README: all listed values are machine-learned estimates of what the stated method would give and should not be cited as calculations or measurements. Some random noise has been added.

The short answer is that the ML-estimated r2SCAN segregation energy per atom (most stable interface position minus a position inside the semiconductor) for a substitutional Al atom at the interface between amorphous Tm0.9Zn0.1O1.45 and Ge(001) (remark: an idealized interface; a learned potential made the glass) is -3.6 eV.
The ML-estimated r2SCAN prediction for the best-site segregation energy (interface minus semiconductor interior) of Sn substituting for Si where amorphous Nb0.9Ti0.1O2.45 meets SiGe(001) (remark: an idealized interface; a learned potential made the glass) is 0.2 eV.
As for one Mo atom in an interstitial position sitting between the AuCu3 film and the Si(001) surface (remark: an idealized interface), the segregation energy (final minus initial energy as the dopant leaves the semiconductor interior for the best interface site) with ML-estimated r2SCAN comes out at -0.89 eV.
System: an interstitial C atom at the interface between W and Ge(111) (remark: an idealized interface); functional: ML-estimated r2SCAN; segregation energy (best interface site versus semiconductor bulk, negative values favour pile-up): -2.81 eV.
When an interstitial Cl atom at the interface of Si(001) with an overlayer of amorphous Al0.6Si0.4O1.7 (remark: an idealized interface; a learned potential made the glass) is treated with ML-estimated r2SCAN, the energy of segregation (dopant at the optimal interface site minus dopant in the semiconductor) is -1.7 eV.
Q: What is the ML-estimated r2SCAN energy of segregation (dopant at the optimal interface site minus dopant in the semiconductor) for an interstitial C atom located at the Si(110)/Ta (bcc) boundary (remark: an idealized interface)? A: -2.5 eV.
Note on the S-on-Si substitution at the buried interface of amorphous ErLaO3-covered Si(001) (remark: an idealized interface; a learned potential made the glass): solute segregation energy (energy with the dopant at its preferred interface site less that with it in the semiconductor) with ML-estimated r2SCAN is -1.9 eV.
Q: What is the ML-estimated r2SCAN minimum segregation energy (interface minus semiconductor interior, at the most favourable site) for an extra B atom between lattice sites at the junction of PdSi and Si(110) (remark: an idealized interface)? A: about -2.6 eV.
The value we adopt for the ML-estimated r2SCAN segregation energy per atom (most stable interface position minus a position inside the semiconductor) of the B_Ge substitutional defect placed at the VIr3-on-Ge(001) interface (remark: an idealized interface) is about -1.11 eV.
